According to ML-r2SCAN+rVV10, Br4FeO6S3Zn [#62] has a longitudinal speed of sound of 2.9 km/s.

At the ML-DFT (r2SCAN) level, InCrS3 [Pnma] shows a longitudinal speed of sound of 4.1 km/s.

According to ML-DFT (r2SCAN), NbAsO4 [Pnna] has a longitudinal speed of sound of 5.2 km/s.

At the ML-DFT (r2SCAN) level, Ba6Ga3In9MnPt8 [#123] shows a longitudinal speed of sound of 3.2 km/s.

At the ML-DFT (r2SCAN) level, Mo4MnSiCo2 [I4/mcm] shows a longitudinal speed of sound of 6.5 km/s.

According to ML-DFT (r2SCAN), RuAgHf6 [P4/mmm] has a longitudinal speed of sound of 3.9 km/s.

At the ML-DFT (r2SCAN) level, BaRh2BPd [I4mm] shows a longitudinal speed of sound of 4.4 km/s.

At the ML-DFT (r2SCAN) level, CaCuSe3Sr [#156] shows a longitudinal speed of sound of 3.9 km/s.

According to ML-DFT (r2SCAN), Ge4La2Rh3Zr [#115] has a longitudinal speed of sound of 4.6 km/s.

According to ML-DFT (r2SCAN), ordered YIn1.5Al0.5 [#65] has a longitudinal speed of sound of 4.3 km/s.

At the ML-r2SCAN+rVV10 level, Sr3ZnS4 [Cmmm] shows a longitudinal speed of sound of 4.9 km/s.

At the ML-DFT (r2SCAN) level, Co3Ga2Ir2 [#12] shows a longitudinal speed of sound of 4.9 km/s.